Read every value below as a machine-learned estimate of what the stated method would give, not as a calculation or measurement. Some random noise has been added.

Based on surrogate r2SCAN, the segregation energy (dopant energy at the best interface site minus that inside the semiconductor) for the Ni3Sb (relaxed from COD 1537947)/Si(001) heterointerface hosting As occupying one Si site (remark: an idealized interface) is estimated at -0.6 eV.
Surrogate HSE06 binding energy (drop in energy from two distant neutral defects to one neutral pair) for germanium with substitutional Se sitting right next to an interstitial Au atom: 1.3 eV.
For Mg on the Sn sublattice with the Sn vacancy as its nearest neighbour in SnO2, surrogate HSE06 gives the pair binding strength (energy by which the neutral pair lies below its separate neutral constituents) as -0.7 eV.
Based on surrogate r2SCAN, the segregation energy per dopant atom for the amorphous Lu0.8Ti0.2O1.6/Si(001) heterointerface hosting B occupying one Si site (remark: an idealized interface; a learned potential made the glass) is estimated at -0.5 eV.
Applied to an interface between NiGa (CsCl type) and SiGe(001) containing As substituting for Si (remark: an idealized interface), surrogate r2SCAN gives the interface segregation energy (referenced to the dopant inside the semiconductor, negative if the best interface site attracts it) as about -0.66 eV.
Surrogate r2SCAN predicts the segregation energy per atom (most stable interface position minus a position inside the semiconductor) for substitutional Te on the Si site at the boundary between SiGe(001) and a film of ScPt (remark: an idealized interface) to be about -2.3 eV.
The surrogate HSE06 prediction for the overall binding energy of a complex of one vacancy and one B and one S on adjoining lattice sites in silicon (remark: all defects neutral) is about 3.42 eV.
System: As at a site normally held by Ce and the V_Ce defect in adjacent positions in the CeO2 (Fm-3m) lattice (remark: all defects neutral); functional: surrogate HSE06; defect-defect binding energy: about 2.14 eV.
With the surrogate HSE06 functional, the attachment energy (one extra neutral interstitial joining a neutral cluster, positive if bound) for a single Fe interstitial added to a vacancy whose nearest neighbours include two Al in Si works out to about 2.3 eV.
Within surrogate r2SCAN, the segregation energy (negative when the best interface site is more stable than a site inside the semiconductor) for one Ge atom in place of a host Si atom at the interface that Si(111) forms with Ru (remark: an idealized interface) comes to about 0.1 eV.
For the relaxed interfacial work of separation of BaO-ended cubic perovskite-type BaTiO3(001) coated with Fe(110), with 6.3 atoms of Cl per square nanometre at the boundary (remark: this method failed a lab check: a work of adhesion's change between two substrates), surrogate r2SCAN+rVV10 yields 0.3 J/m².
For a system consisting of Pt(111) in contact with CuAl2-type Ni2B(101) across an interface containing Cl at a dose of 9.4e14 cm^-2 (remark: this method has passed no lab check, and failed one on pairs that react), the surrogate r2SCAN+rVV10 impurity-modified work of separation is 1.0 J/m2.
Evaluating the work of separation after relaxation for Pt(111) on TiO2(110) (rutile structure) with Mg at a coverage of 0.17 ML trapped beneath the film (remark: this method failed a lab check: a work of adhesion's change between two substrates) with surrogate r2SCAN+rVV10 gives 1.7 J/m2.
Note on TiN(001) on V2C(110) (ζ-Fe2N structure) with Ti at a dose of 4.6e14 cm^-2 where the two meet (remark: this method has passed no lab check, and failed one on pairs that react): relaxed work of adhesion with surrogate r2SCAN+rVV10 is about 3.0 J/m².
Applied to a vacant site bordered by two N in substitutional positions in Si (Fd-3m) after capturing an extra Li atom between lattice sites (remark: all defects neutral), surrogate HSE06 gives the incremental interstitial binding energy as 2.0 eV.
